These calculated values have been blurred a little, so none is exact.

Method: approximate HSE06; property: binding energy (positive if they attract) (between neutral defects); structure: a defect pair of a N substitutional on O and a N substitutional on O (NO–NO) in cubic Sc2O3 (Ia-3, No. 206); value: about 1.2 eV.
Evaluating the transition level below conduction band (0/-2) for a defect pair of a C substitutional on O and a S substitutional on O (CO–SO) in m-HfO2 (remark: a level of C_O–S_O may be missing) with approximate HSE06 gives about 1.95 eV.
With exchange and correlation described by approximate r2SCAN, the solute-vacancy binding energy (positive if they attract) for vacancy-mediated Zr diffusion on the Pt sublattice in fcc Pt is 0.03 eV.
Property: migration barrier (in all three dimensions); system: vacancy-mediated As diffusion on the Te sublattice in zinc-blende CdTe (charge state +1); approximate HSE06 value: 1.93 eV.
The predicted electron barrier for P-3m1 TiTe2(0001) on R-3m KLaS2(0001) (remark: this method failed a lab check: a barrier's change between two metals on one substrate), using approximate r2SCAN+rVV10 with HSE06 band edges, is about 3.09 eV.
The approximate HSE06 functional places the segregation energy (from the interior of GaAs) for P substituting for As at the Al0.25Ga0.75As/GaAs(001) heterointerface (1.56×10¹⁴ per cm²) at about 0.02 eV.
[approximate r2SCAN] The migration barrier (in all three dimensions) for vacancy-mediated Sn diffusion on the B sublattice in zinc-blende BN (charge state -2) is about 4.45 eV.
The short answer is that the approximate r2SCAN (VASP, relaxed, spin orbit: False) segregation energy from the bulk for the In dopant occupying Si site 1 in layer 2 of an amorphous Ni0.50(Si,Ge)0.50 contact to Si0.5Ge0.5 (2 Ge and 2 Si nearest neighbors, sample 3) is -0.68 eV.
[approximate r2SCAN+rVV10 with HSE06 band edges] The valence offset (film less substrate) for Fd-3m MgAl2O4(100) on P4/nmm LiOH(001) is about -0.05 eV.
For the hole barrier from the lower sheet into the upper for a vertical LaOI/YOI heterostructure of monolayers (remark: this method failed a lab check: barrier for holes), the approximate r2SCAN+rVV10 with HSE06 band edges value is 0.16 eV.
At the approximate HSE06 level, the migration barrier (in all three dimensions) for migration of the Mo interstitial in garnet Y3Al5O12 (charge state +3, unpaired electrons: 3) is about 1.76 eV.
In this work, the transition level above valence band (+1/0) for a defect pair of a Sn substitutional on Hf and F in an interstitial position (Sn_Hf–F_i) in monoclinic HfO2 (P21/c, No. 14) (remark: Sn_Hf–F_i(+1) can rearrange into a lower defect; Sn_Hf–F_i(+1) is lower with its parts further apart; Sn_Hf–F_i can rearrange into a lower defect) at the approximate HSE06 level is 0.94 eV.
For antimony in molybdenum at 400 K, approximate r2SCAN gives the segregation energy at the deepest site as -1.7 eV.
Density functional theory with approximate HSE06 puts the metastable transition level below conduction band (0/-1) for Ta on Sn's site next to a vacancy of Sn in rutile SnO2 (P42/mnm) (remark: the host may rearrange around Ta_Sn–v_Sn(0); Ta_Sn–v_Sn can rearrange into a lower defect) at about 0.49 eV.
